crystal, symmetry, case, method, remark, result
Cu alloyed with Au (T = 500 K), -, -, ML-DFT-r2SCAN, -, grain boundary segregation free energy -0.33 eV
trigonal Si3N4(10-10)/rhombohedral NaScO2(10-14) interface, -, -, ML-r²SCAN+rVV10 with HSE06 band edges, -, valence band offset ΔE_v (positive if lower in NaScO2) 1.31 eV
Sb2CdBr4, No. 121, -, ML-r²SCAN+U+rVV10, -, formation energy from the elements -0.56 eV atom⁻¹
Ge0.05As0.28Se0.67 glass, -, -, ML-r²SCAN+D3, a learned potential made the glass, estimated E_gap (excl. tail states) 1.71 eV
Cs2PtP2, No. 63, -, ML-r²SCAN+rVV10, -, compression modulus 25.0 GPa
Ti7SiO16, No. 119, "(Ti_Si + Si_Ti) defect complex, charge: 0", ML-DFT-r2SCAN, -, formation energy of a close antisite pair 0.14 eV
MgZnO2, P3m1, Er on Mg's site, ML-DD-RSH-CAM, further charges may be stable; 4f levels left out, (+1/0) thermodynamic transition level above the valence band edge 5.15 eV
RbTbMgSe3, No. 63, vanadium at the Mg position, ML-r²SCAN+rVV10 with HSE06 band edges, further charges may be stable; 4f levels left out, (0/-1) thermodynamic transition level above the valence band edge 2.93 eV
MgIn2Al, No. 123, -, ML-DFT-r2SCAN, -, formation energy from the elements 0.02 eV atom⁻¹
Lu5Pd2Bi, No. 140, -, ML-DFT-r2SCAN, -, compression modulus 71 GPa
CsScP2Se7, No. 5, -, ML-r²SCAN+rVV10, -, conduction-band effective mass 0.65 m_e
Rh(001)/C40-structured TaSi2(11−21) stack, -, -, ML-r²SCAN+rVV10, this method failed a lab check, W_sep 5.34 J m-2
Ba2AlS4, No. 2, -, "ML-HSE06, on the structure from r²SCAN+rVV10", -, high-frequency dielectric constant (HSE06) 4.46
Pb(111) on HfSi2(111) (C49 structure), -, -, ML-r²SCAN+rVV10, this method failed a lab check, W_sep 1.07 J m-2
ZnSbAsO6, No. 102, -, ML-DFT-r2SCAN, -, compression modulus 207 GPa
Pd5Si(010), No. 63, -, ML-DFT-r2SCAN, -, work function Φ 4.83 eV